ML-r2SCAN meta-GGA predicts that Pd8Ag2B (Imm2) has an enthalpy of formation of -0.1 eV/atom.
ML-r2SCAN+rVV10 predicts that potassium scandium rubidium chloride (KScRb$_{2}$Cl$_{6}$) (R-3) has a hole effective mass of 6 m_0.
ML-r2SCAN+rVV10 predicts that amorphous Nb$_{0.59}$Al$_{0.27}$Ga$_{0.14}$O$_{2.09}$ (remark: a learned potential made the glass) has a mass density of 4.2 g/cm^3.
ML-r2SCAN+rVV10 gives Bi$_{2}$S$_{4}$Cl$_{7}$ (P-1) an electron effective mass m* of 10 m_0.
ML-r2SCAN meta-GGA predicts that Nb$_{6}$C$_{5}$ on AlGaAs$_{2}$(001) has a specific interface energy γ$_{i}$ of 1.2 J/m².
ML-r2SCAN+rVV10 predicts that Bi$_{2}$Te$_{3}$ monolayer in contact with IrO$_{2}$(110) has a rigid work of separation of 1.4 J/m².
ML-r2SCAN meta-GGA predicts that calcium yttrium rhodium oxide (Ca$_{3}$YRhO$_{6}$) (P2$_{1}$/c) has an electron effective mass m* of 5 m_0.
ML-r2SCAN+rVV10 gives the (213) surface of In4AsRb2Te (I-42m) a γ$_{surf}$ of 0.3 J/m².
ML-r2SCAN+rVV10 gives Au(111) on CaF$_{2}$(111) (fluorite structure) (remark: this method failed a lab check) a work of separation W$_{sep}$ of 0.4 J/m².
ML-r2SCAN+rVV10 predicts that amorphous Sn52In26Si17Pd5 oxide (remark: a learned potential made the glass) has a Young's modulus E of 108 GPa.
ML-r2SCAN meta-GGA predicts that amorphous SiLaO$_{x}$N$_{y}$ (Si:La = 52:48, O:N = 63:37) (remark: a learned potential made the glass) has a formation energy E$_{f}$ of -2.6 eV/atom.
ML-r2SCAN+rVV10 predicts that ordered Cs$_{0.5}$K$_{0.5}$Mg$_{4}$Sb$_{3}$ (P2$_{1}$/c) has a direction-averaged coefficient of linear thermal expansion (CLTE) at 300 K of 16 10⁻⁶/K.